{"formula": "TaS2/ML GaSe", "xc": "ML-r²SCAN+rVV10", "unrelaxed work of separation W_sep [J/m^2]": 0.26}
{"formula": "As(0001)/ML phosphorene", "xc": "ML-r²SCAN+rVV10", "unrelaxed work of separation W_sep [J/m^2]": 0.31}
{"formula": "Zr(0001)/ML SnSe", "xc": "ML-r²SCAN+rVV10", "unrelaxed work of separation W_sep [J/m^2]": 4.22}
{"formula": "Sn(101)/ML BiOBr", "xc": "ML-r²SCAN+rVV10", "unrelaxed work of separation W_sep [J/m^2]": 0.26}
{"formula": "TiN(100)/ML WSi2N4", "xc": "ML-r²SCAN+rVV10", "unrelaxed work of separation W_sep [J/m^2]": 0.46}
{"formula": "ZrTe2/ML MoSe2", "xc": "ML-r²SCAN+rVV10", "unrelaxed work of separation W_sep [J/m^2]": 0.27}
{"formula": "Pt(100)/ML WSi2N4", "xc": "ML-r²SCAN+rVV10", "unrelaxed work of separation W_sep [J/m^2]": 0.59}
{"formula": "NiSi2(110)/ML GaTe", "xc": "ML-r²SCAN+rVV10", "unrelaxed work of separation W_sep [J/m^2]": 0.34}
{"formula": "NbN(100)/ML GaS", "xc": "ML-r²SCAN+rVV10", "unrelaxed work of separation W_sep [J/m^2]": 1.12}
{"formula": "Au(111)/ML ZrS3", "xc": "ML-r²SCAN+rVV10", "unrelaxed work of separation W_sep [J/m^2]": 0.53}
{"formula": "IrTe2/ML BiOBr", "xc": "ML-r²SCAN+rVV10", "unrelaxed work of separation W_sep [J/m^2]": 0.23}
{"formula": "Pb(110)/ML MoTe2", "xc": "ML-r²SCAN+rVV10", "unrelaxed work of separation W_sep [J/m^2]": 0.43}
{"formula": "TaC(100)/ML ZrS3", "xc": "ML-r²SCAN+rVV10", "unrelaxed work of separation W_sep [J/m^2]": 0.85}
{"formula": "Sb(0001)/ML WSSe (Se side down)", "xc": "ML-r²SCAN+rVV10", "unrelaxed work of separation W_sep [J/m^2]": 0.25}
{"formula": "TaC(100)/ML Bi2Se3", "xc": "ML-r²SCAN+rVV10", "unrelaxed work of separation W_sep [J/m^2]": 0.73}
{"formula": "monolayer SnSe on Ta(110)", "xc": "ML-r²SCAN+rVV10", "unrelaxed work of separation W_sep [J/m^2]": 4.30}
{"formula": "monolayer MoS2 on TiN(100)", "xc": "ML-r²SCAN+rVV10", "unrelaxed work of separation W_sep [J/m^2]": 0.78}
{"formula": "TaN(100)/ML PtS2", "xc": "ML-r²SCAN+rVV10", "unrelaxed work of separation W_sep [J/m^2]": 2.85}
{"formula": "Ti(0001)/ML InSe", "xc": "ML-r²SCAN+rVV10", "unrelaxed work of separation W_sep [J/m^2]": 5.13}
{"formula": "monolayer Sb2Te3 on Ta(110)", "xc": "ML-r²SCAN+rVV10", "unrelaxed work of separation W_sep [J/m^2]": 4.02}
{"formula": "monolayer HfS2 on Ni(100)", "xc": "ML-r²SCAN+rVV10", "unrelaxed work of separation W_sep [J/m^2]": 1.76}
{"formula": "NiTe2/ML α-In2Se3 (tetrahedral In down)", "xc": "ML-r²SCAN+rVV10", "unrelaxed work of separation W_sep [J/m^2]": 0.27}
{"formula": "Y(0001)/ML PbI2", "xc": "ML-r²SCAN+rVV10", "unrelaxed work of separation W_sep [J/m^2]": 3.15}
{"formula": "monolayer HfS2 on Ir(100)", "xc": "ML-r²SCAN+rVV10", "unrelaxed work of separation W_sep [J/m^2]": 2.03}